Estimates, from a fitted model

# ML-estimated thermal conductivity κ [W/(m K)]; ML-estimated atomic volume [Å³]; ML-estimated melting temperature [kelvins]; ML-estimated Debye temperature [kelvin]; ML-estimated energy of formation [eV per atom]
Cs4Co2S5 | 0.96 32.2 1000 157 -1.06
SrAs2F12 | 1.38 14.48 440 225 -2.67
Ho2ZnS4 | 2.77 23.5 1800 277 -1.96
tricopper antimonide (Cu3Sb) | 39.2 14.78 1000 262 -0.03
CaSiSb2 | 3.73 28.6 1100 214 -0.48
BaAg2Ge0.3Sn0.7Se4 | 0.412 27.4 1100 164 -0.82
Tl3SbSe3 | 0.318 29.5 620 107 -0.35
CsNa2I3 | 0.67 40.6 820 132 -1.58
Nb5Cl3Se3 | 2.06 21.2 1300 223 -1.03
Sr7Zn3Si6Pb2O26 | 1.70 14.04 1700 404 -2.84
Ga0.03Al0.97N | 57 10.46 2600 941 -1.62
Sr2Zn(PS4)2 | 1.17 23.6 1200 284 -1.19
Re2Te7 | 3.58 28.2 1200 154 -0.07
Nb4CoS8 | 3.49 17.41 1600 366 -1.19
YSbSe2O | 1.65 22.2 1300 221 -1.73
thallium tribromide (TlBr3) | 0.433 33.8 430 104 -0.58